Surrogate-model predictions

| formula | space group | case | method | result |
|---|---|---|---|---|
| wurtzite AlN | P63mc | Mn on Al's site next to a vacancy of N | ML-predicted HSE06 hybrid DFT | binding energy (positive if they attract) (Fermi level at the conduction band's bottom) 0.86 eV |
| C | Fd-3m | In on C's site next to Mg on C's site | ML-estimated HSE06 hybrid DFT | binding energy (positive if they attract) (In_C(0) + Mg_C(+1) → In_C–Mg_C(+1)) 6.07 eV |
| zinc-blende InP | F-43m | Ge on In's site next to Ge on In's site | ML-HSE06 hybrid DFT | binding energy (positive if they attract) (Ge_In(+1) + Ge_In(+1) → Ge_In–Ge_In(+2)) -0.35 eV |
| 4H-SiC | - | iron–silicon defect pair (Fe_i–Si_C) | ML-HSE06 hybrid DFT | binding energy (positive if they attract) (Fermi level at the conduction band's bottom) 0.35 eV |
| cubic Sc2O3 | - | sodium–manganese defect pair (Na_i–Mn_i) | ML-predicted HSE06 hybrid DFT | binding energy (positive if they attract) (Mn_i(+4) + Na_i(+1) → Mn_i–Na_i(+5)) -0.81 eV |
| theta-Al2O3 | C2/m | manganese–scandium defect pair (Mn_i–Sc_Al) | estimated HSE06 hybrid DFT | binding energy (positive if they attract) (Sc_Al(0) + Mn_i(0) → Sc_Al–Mn_i(0)) 0.35 eV |
| Si | - | hydrogen–chlorine defect pair (H_i–Cl_i) | estimated HSE06 hybrid DFT | binding energy (positive if they attract) (Fermi level at mid-gap) 1.27 eV |
| monoclinic HfO2 | P21/c | Nb on Hf's site next to Ti on Hf's site | surrogate HSE06 hybrid DFT | binding energy (positive if they attract) (Nb_Hf(+1) + Ti_Hf(-1) → Nb_Hf–Ti_Hf(0)) 0.34 eV |
| Si2N2O | Cmc21 | fluorine–aluminum defect pair (FN–AlSi) | ML-HSE06 hybrid DFT | binding energy (positive if they attract) (Al_Si(-1) + F_N(0) → Al_Si–F_N(-1)) 0.6 eV |
| α-quartz SiO2 | - | phosphorus–germanium defect pair (PSi–GeSi) | ML-predicted HSE06 hybrid DFT | binding energy (positive if they attract) (between neutral defects) 0.66 eV |
| ordered Hf0.5Zr0.5O2 | Pc | strontium–lanthanum defect pair (SrZr–LaZr), ordered alloy | ML-predicted HSE06 hybrid DFT | binding energy (positive if they attract) (La_Zr(0) + Sr_Zr(+2) → La_Zr–Sr_Zr(+2)) 0.14 eV |
| rutile GeO2 | P42/mnm | W on Ge's site next to W on Ge's site | estimated HSE06 hybrid DFT | binding energy (positive if they attract) (between neutral defects) 0.74 eV |
| magnesium oxide MgO | - | oxygen–chlorine defect pair (O_i–Cl_i) | ML-HSE06 hybrid DFT | binding energy (positive if they attract) (Cl_i(+1) + O_i(0) → Cl_i–O_i(+1)) 0.44 eV |
| A-La2O3 | - | hafnium–hafnium defect pair (HfLa–HfLa) | surrogate HSE06 hybrid DFT | binding energy (positive if they attract) (Fermi level at the conduction band's bottom) 0.34 eV |
| gallium nitride GaN | - | complex of vanadium in an interstitial position and gallium-site molybdenum | ML-HSE06 hybrid DFT | binding energy (positive if they attract) (Fermi level at the valence band's top) -3.01 eV |
| wurtzite BeO | - | vacancy–hafnium defect pair (VO–HfBe) | ML-HSE06 hybrid DFT | binding energy (positive if they attract) (Hf_Be(+2) + v_O(0) → Hf_Be–v_O(+2)) 1.93 eV |
| bixbyite In2O3 | Ia-3 | silicon–phosphorus defect pair (SiIn–PIn) | ML-HSE06 hybrid DFT | binding energy (positive if they attract) (P_In(0) + Si_In(+1) → P_In–Si_In(+1)) 0.84 eV |
| monoclinic ZrO2 | - | nitrogen–nickel defect pair (N_i–Ni_Zr) | ML-predicted HSE06 hybrid DFT | binding energy (positive if they attract) (Ni_Zr(-2) + N_i(-2) → Ni_Zr–N_i(-4)) -0.36 eV |
| beta-Ga2O3 | - | iron–bromine defect pair (FeGa–BrO) | ML-predicted HSE06 hybrid DFT | binding energy (positive if they attract) (Br_O(+1) + Fe_Ga(0) → Br_O–Fe_Ga(+1)) 0.05 eV |
| zinc telluride ZnTe | - | vacancy–tungsten defect pair (VTe–WZn) | ML-predicted HSE06 hybrid DFT | binding energy (positive if they attract) (W_Zn(+1) + v_Te(+2) → W_Zn–v_Te(+3)) -0.33 eV |
| rutile SnO2 | P42/mnm | Zn on Sn's site next to interstitial Ni | surrogate HSE06 hybrid DFT | binding energy (positive if they attract) (between neutral defects) 5.1 eV |
| aluminum arsenide AlAs | - | antimony–chlorine defect pair (SbAl–ClAs) | ML-estimated HSE06 hybrid DFT | binding energy (positive if they attract) (Cl_As(+2) + Sb_Al(0) → Cl_As–Sb_Al(+2)) 1.05 eV |
| zinc oxide ZnO | - | chlorine–tin defect pair (Cl_i–Sn_Zn) | estimated HSE06 hybrid DFT | binding energy (positive if they attract) (Sn_Zn(+1) + Cl_i(+1) + e⁻ → Sn_Zn–Cl_i(+1)) 0.06 eV |
| diamond-cubic Ge | Fd-3m | As on Ge's site next to Au on Ge's site | surrogate HSE06 hybrid DFT | binding energy (positive if they attract) (As_Ge(+1) + Au_Ge(-2) + e⁻ → As_Ge–Au_Ge(-2)) 0.93 eV |